Surrogate-model predictions

θ-Al$_{2}$O$_{3}$, Mo hopping between interstitial positions, 1+ charge state; ML-DFT (r2SCAN); migration barrier: 0.61 eV
ferroelectric orthorhombic HfO$_{2}$, C–Co defect pair (C$_{O}$–Co$_{i}$); surrogate hybrid DFT (HSE06) (remark: shallow levels aren't counted); charge-state transition level (+5/+3) referenced to the VBM: 2.52 eV
m-ZrO$_{2}$, Ge–Zn defect pair (Ge$_{Zr}$–Zn$_{Zr}$); ML-estimated hybrid DFT (HSE06); complex binding energy for (Ge$_{Zr}$–Zn$_{Zr}$) (q = -4) from Ge$_{Zr}$ (q = -2) + Zn$_{Zr}$ (q = -2) (energy released on pairing): -0.3 eV
wurtzite GaN (No. 186), Mn–Y defect pair (Mn$_{Ga}$–Y$_{Ga}$); surrogate hybrid DFT (HSE06) (remark: shallow levels aren't counted); charge-state transition level (+1/0) referenced to the VBM: 0.88 eV